To the reader: each result here is what a machine-learned model estimates the named functional would give, not a calculation or measurement. Some random noise has been added.

At the ML-HSE06 level, the pair stabilization energy (energy saved by combining two neutral defects into a neutral complex) for the nearest-neighbour pair of the Al_Te substitutional defect and the niobium adatom in single-layer MoTe2 is 0.81 eV.
Using ML-HSE06, we find that the binding energy (neutral defects, positive if bound) for the tin–zirconium complex (Sn_Si–Zr_Si) in diamond cubic Si (Fd3̄m, No. 227) is about 1.0 eV.
Result for an interstitial nickel atom added to a vacancy whose nearest neighbours include two N in germanium, ML-HSE06 level, neutral-interstitial binding energy: 1.8 eV.
ML-r²SCAN+rVV10 | C-ended W2C (110) (ζ-Fe2N structure) covered first with 3.8e14 atoms/cm² of hydrogen and then with Mo (110) (remark: this method has passed no lab check, and failed one on pairs that react) | impurity-modified work of separation | 3.9 J m-2
For the association energy (isolated defects minus complex) for neutral defects for the boron–iron complex (B_Ge–Fe_Ge) in α-germanium, the ML-HSE06 value is 0.24 eV.
Checked the ML-r2SCAN bulk-to-interface segregation energy for the ScNi2Ga (relaxed from COD 1523490)/Si (001) interface with one tellurium atom in place of a host Si atom (remark: an idealized interface) and got -1.6 eV.
At the ML-HSE06 level, the binding energy (isolated defects minus complex) for neutral defects for a nearest-neighbor Na_{Si}–Na_{Ge} pair in zinc-blende SiGe (F-43m, ordered arrangement of the alloy atoms) is about 2.7 eV.
The pair binding strength (energy by which the neutral pair lies below its separate neutral constituents) for the nearest-neighbour configuration of silver occupying one W site and nitrogen substituting for Se in single-layer WSe2, according to ML-HSE06, is about 0.83 eV.
ML-r2SCAN segregation energy (best interface site versus semiconductor bulk, negative values favour pile-up) for an extra palladium atom between lattice sites at the plane of contact between PdCu3 and Si (110) (remark: an idealized interface): about -1.5 eV.
[ML-r²SCAN+rVV10] The work of separation for a film of Rh (111) on Hf-ended SrHfO3 (101) (orthorhombic perovskite structure) with sulfur at 9.8 atoms per nm² at the interface (remark: this method failed a lab check: a work of adhesion's change between two substrates) is about 0.70 J m-2.
As for O on Te's site next to interstitial Co in zinc-blende CdTe (F-43m), the binding energy (neutral pair from neutral constituents, energy released on pairing) with ML-HSE06 comes out at 0.9 eV.
